Properties predicted by machine learning for real and hypothetical materials (not simulated directly)

[ML-r²SCAN+rVV10 with HSE06 band edges] purple plague (111)/titanium trisulfide monolayer junction (remark: this method failed a lab check): electron injection barrier = 0.13 eV
[ML-r2SCAN] Sr2RuO5 (space group P21/c), at 300 K: isotopically pure κph = 1.68 W m⁻¹ K⁻¹
[ML-r2SCAN] NaBa4Al2B8O18Cl3 (space group P42nm): effective mass of electrons = 0.60 m_e
[ML-r²SCAN+rVV10] Hg7Fe24RhTe32 (space group P-43m): shear modulus G = 15.1 GPa
[ML-r²SCAN with HSE06 band edges] ZrRu2/boron arsenide (001) stack (remark: this method failed a lab check): electron injection barrier = 1.10 eV
[ML-HSE06] Cs2UOI5 (space group I4mm), (110) surface, from the bulk band edges: ionization potential = 6.41 eV
[ML-r2SCAN] Gd3LuGe4O14(11-20) slab (space group R-3m): ionization potential = 5.65 eV
[ML-r2SCAN] La2ZnO4(001) slab (space group I4/mmm): specific surface energy = 0.92 J/m²
[ML-r²SCAN, quasi-harmonic to first order] Ta3V2NbSb (space group Fd-3m): r²SCAN orientation-averaged coefficient of linear thermal expansion at 300 K = 6.8 ×10⁻⁶ K⁻¹
[an ML model of a dielectric-dependent hybrid with spin–orbit coupling] junction between barium stannate and CaHf0.25Sn0.75O3 on a (001) GdScO3 substrate (remark: this method failed a lab check): ΔEv (BaSnO3 relative to CaHf0.25Sn0.75O3) = 0.01 eV
[ML-r2SCAN] CuAu4Ga2 (space group R-3m), neutral gold vacancy (V_Au), Au-rich: E_form = 0.33 eV
[ML-HSE06] ordered Mg0.25Zn0.75O (space group Cm), aluminum dopant on a zinc site (Al_Zn) (remark: further charges may be stable): (+/0) donor level above the valence band = 3.06 eV
[ML-HSE06] PbAsO2Cl (space group P212121): estimated bandgap = 4.47 eV
[ML-r2SCAN] Ca5NbN5 (space group Cm), (001) surface: specific surface energy = 0.96 J/m²
[ML-r2SCAN] CdNi/zirconia stack, with 4.5 O/nm² at the interface (remark: a learned potential made the glass; this method failed a lab check): effective workfunction Φ_eff = 4.69 eV
[ML-r²SCAN+rVV10] AlBiSbAs (space group P3m1): formation enthalpy = -0.11 eV atom⁻¹
[ML-r²SCAN+rVV10 with HSE06 band edges] platinum(110)/tungsten diselenide monolayer junction (remark: this method failed a lab check): electron injection barrier = 1.02 eV
[ML-r2SCAN] ZrV12Cr2FeSi3 (space group P2/m): ħω_p = 2.10 eV
[ML-GW (G0W0 from HSE06)] Li8Be5(BO3)6 (space group P-1): estimated bandgap = 10.03 eV
[ML-r²SCAN+rVV10] a-Si–P–B–O (20.6 at.% Si, 7.9 at.% P, 4.3 at.% B and 67.3 at.% O) (remark: a learned potential made the glass): energy of formation ΔEf = -2.73 eV atom⁻¹
[ML-HSE06] CaTiSb(PO4)3 (space group R3c): estimated bandgap = 3.54 eV
[ML-r2SCAN] NaZn2BO4 (space group I-42m) (remark: without LO-TO splitting): highest Γ-point phonon frequency = 892 cm⁻¹
[ML-r²SCAN+U] CeNi2F8 (space group C2/m) (remark: without LO-TO splitting): highest Γ-point phonon frequency = 534 cm⁻¹
[ML-r²SCAN with HSE06 band edges] cobalt aluminide/3C-SiC(110) stack (remark: this method failed a lab check): electron injection barrier = 0.55 eV
[ML-r²SCAN on a learned potential's paths] MnZn7 (space group P-6m2), migration of the zinc vacancy, path: the easiest: barrier height for migration = 0.34 eV
[ML-r²SCAN with HSE06 band edges] NbON (niobium oxynitride) (space group C2/m), oxygen antisite on the nitrogen site (O_N), in the growth that favours it most (remark: further charges may be stable): formation energy with the Fermi level at midgap = -0.78 eV
[ML-r2SCAN] CaY3In8 (space group P3m1): shear modulus G = 32.9 GPa
[ML-r2SCAN] CaLaGaMoO6 (space group Pc) (remark: without LO-TO splitting): highest Γ-point phonon frequency = 737 cm⁻¹
[ML-r²SCAN+rVV10 with HSE06 band edges] hafnium ditelluride/zirconium nitride chloride monolayer junction (remark: this method failed a lab check): electron injection barrier = 0.32 eV
[ML-r²SCAN+rVV10 with HSE06 band edges] PZT 50/50 (110) [perovskite (100)] with a lanthanum oxyorthosilicate (100) overlayer: ΔEv (La2SiO5 relative to Pb2ZrTiO6) = -1.10 eV
[ML-r²SCAN+rVV10 with HSE06 band edges] nickel ditelluride/tin diselenide monolayer junction (remark: this method failed a lab check): electron injection barrier = 0.16 eV
[ML-HSE06 with spin–orbit coupling] junction between gallium arsenide and In0.25Al0.75P0.625Sb0.375 on a (001) InP substrate (remark: this method failed a lab check): ΔEc (In0.25Al0.75P0.625Sb0.375 relative to GaAs) = 0.47 eV